Surrogate-model predictions

Calculations on the Mg_Si–Cᵢ center in silicon-I with surrogate HSE06 yield a pair binding energy for (Mg_Si–Cᵢ)⁻¹ from Mg_Si⁻¹ + Cᵢ⁰ (energy released on pairing) of 1.64 eV.
Calculations on the C_Si–Ga_Si center in beta-silicon nitride in P6₃/m with ML-predicted HSE06 yield a pair binding energy for (C_Si–Ga_Si)⁻¹ from C_Si⁰ + Ga_Si⁻¹ (energy released on pairing) of 0.22 eV.